Machine-learning estimates, not calculations

Fm-3m BaSe(100) on Ibam Na3AgO2(001) | estimated r2SCAN+rVV10 | interface separation energy: 0.61 J/m²